Estimates from a network trained on simulations for real and hypothetical materials (not calculations)

Calculations on F₄H₂Mg₃O₂ (space group Pnnm) with ML-DFT-HSE06 yield an estimated band gap of 7.72 eV.